The (210) surface of Cs3TeF (Pm-3m) (from the bulk band edges) was studied in ML-r²SCAN, where its ionisation energy equals 3.10 eV.
Within ML-r²SCAN+U, the (001) surface of Ba2GaP6W8O30 (P-1) (from the bulk band edges) is found to have an ionisation energy of 4.92 eV.